# Learned estimates of DFT results for possibly hypothetical materials (not first-principles results)

With ML-r2SCAN meta-GGA, we obtain for one niobium and one calcium atom with their lattice sites swapped in hexagonal CaNb₃S₆ (P6₃22, hexagonal) (charge: 0) a formation energy of a pair of neighbouring anti-site defects of 4.13 eV.
With ML-HSE06 hybrid DFT, we obtain for La3Mg3Al3B6Se14S7 (P-1) an electronic dielectric constant of 5.59.